| compound | symmetry | method | result |
|---|---|---|---|
| TiZnMgO4 | Imma | ML-r2SCAN | highest longitudinal phonon frequency at gamma 749 cm-1 |
| AgSeO3 | P21/m | ML-r2SCAN | distance to the next conduction band 0.22 eV |